Calculated results with some random noise added

cubic yttria, Zr–Zr complex (Zr_Y–Zr_Y)
functional: approximate HSE06
binding energy of the complex (neutral defects, energy released on pairing): -0.21 eV

α-quartz silica (P3₂21), diffusion of the N_O-V_O complex, q=-1
functional: approximate r2SCAN
remark: At the highest saddle the closed shell isn't the lowest electronic state
migration barrier along [0 0 1]: 4.86 eV

wurtzite aluminum nitride (P6₃mc), substitutional S impurity at the N site (S_N)
functional: approximate HSE06
remark: at or just beyond a band edge in HSE06
(0/-) charge transition level above the VBM: 5.87 eV

ordered Hf₀.₅Zr₀.₅O₂ (Pc), Ga–Y complex (Ga_Hf–Y_Zr), alloy in an ordered configuration
functional: approximate HSE06
binding energy of the complex (Ga_Hf× + Y_Zr× → (Ga_Hf-Y_Zr)×, energy released on pairing): 1.43 eV

rhombohedral yttrium oxyfluoride (R3̄m), diffusion of the Si_Y-V_Y complex, q=-2
functional: approximate HSE06
migration barrier in the (0 0 1) plane: 2.41 eV

4H-silicon carbide, N–S complex (N_C–S_C)
functional: approximate HSE06
(2+/+) charge transition level above the VBM: 1.84 eV

alpha-aluminum oxide, Ca–Ga complex (Ca_Al–Ga_Al)
functional: approximate HSE06
binding energy of the complex (E_F at the VBM, energy released on pairing): -0.03 eV

wurtzite gallium nitride (P6₃mc), C–Ca complex (C_Ga–Ca_Ga)
functional: approximate HSE06
binding energy of the complex (E_F at midgap, energy released on pairing): 1.9 eV

diamond (carbon), P–C complex (P_C–Cᵢ)
functional: approximate HSE06
remark: P_C–C_i(+1) is lower with its parts further apart
binding energy of the complex (P_C• + Cᵢ× → (P_C-Cᵢ)•, energy released on pairing): 1.1 eV

ZnSe (F-43m), As migration by the interstitial mechanism, zinc-blende, charge +1
functional: approximate r2SCAN
migration barrier in all three dimensions: 1.26 eV

c-indium(III) oxide, F–vacancy complex (F_O–V_O)
functional: approximate HSE06
binding energy of the complex (E_F at the CBM, energy released on pairing): 0.08 eV

β-silicon nitride, C–vacancy complex (C_Si–V_Si)
functional: approximate HSE06
remark: the host may rearrange around C_Si–v_Si(-1); the host may rearrange around C_Si–v_Si(-2); C_Si–v_Si can rearrange into a lower defect
(-/2-) charge transition level above the VBM: 1.82 eV

c-silicon, Pt–Si complex (Pt_Si–Siᵢ)
functional: approximate HSE06
remark: Pt_Si–Si_i(0) has rearranged away from the named sites
binding energy of the complex (neutral defects, energy released on pairing): 3.66 eV

tetragonal STO, F–vacancy complex (F_O–V_Sr)
functional: approximate HSE06
remark: sensitive to the host's soft mode; the perfect host can distort, which the reference lacks; the host may rearrange around F_O–v_Sr(+2); a lower state of F_O–v_Sr(+2) may be missing
(2+/-) charge transition level above the VBM: 0.86 eV

hexagonal La2O3 (P-3m1), N on O's site next to Si on La's site
functional: approximate HSE06
remark: the host may rearrange around N_O(+2)
binding energy of the complex (N_O•• + Si_La• → (N_O-Si_La)•••, energy released on pairing): 0.57 eV

monoclinic hafnia (P2₁/c), Sn–Cu complex (Sn_Hf–Cuᵢ)
functional: approximate HSE06
binding energy of the complex (E_F at midgap, energy released on pairing): 0.25 eV

zinc-blende Si₀.₅Ge₀.₅ (F4̄3m), Sn–vacancy complex (Sn_Ge–V_Si), alloy in an ordered configuration
functional: approximate HSE06
remark: Sn_Ge(0) can rearrange into a lower defect
binding energy of the complex (Sn_Ge× + V_Si× → (Sn_Ge-V_Si)×, energy released on pairing): 0.71 eV

zinc-blende boron arsenide (F4̄3m), migration of the H interstitial, q=-1
functional: approximate HSE06
migration barrier in all three dimensions: 1.66 eV

ZB indium phosphide, Mg–Mg complex (Mg_In–Mg_In)
functional: approximate HSE06
binding energy of the complex (E_F at the CBM, energy released on pairing): -0.21 eV

ZrO2 (P21/c), F migration by the vacancy mechanism, monoclinic, on O's site, paired with a vacancy of O, charge +3
functional: approximate r2SCAN
remark: The guest and the vacancy have formal charges of one sign, so they may repel, and be kept together only by the definition
migration barrier in the (1 0 0) plane: 1.68 eV

zinc-blende GaAs (F-43m), N on As's site next to Se on As's site
functional: approximate HSE06
remark: the host may rearrange around N_As–Se_As(-1)
(+/-) charge transition level above the VBM: 0.72 eV

2H-tungsten disulfide, O–Re complex (O_S–Re_W)
functional: approximate HSE06
remark: the donor level of Re_W is probably too deep
binding energy of the complex (O_S× + Re_W× → (O_S-Re_W)×, energy released on pairing): -0.19 eV

bulk 2H-molybdenum disulphide (P6₃/mmc), migration of the Na interstitial, q=+1
functional: approximate r2SCAN
remark: r2SCAN's barrier changed by -0.16 eV from the smaller supercell to the larger, so it may not be converged in the cell's size
migration barrier in the (0 0 1) plane: 1.45 eV

diamond-cubic germanium (Fd3̄m), Si–F complex (Si_Ge–Fᵢ)
functional: approximate HSE06
binding energy of the complex (Si_Ge× + Fᵢ• → (Si_Ge-Fᵢ)•, energy released on pairing): 0.55 eV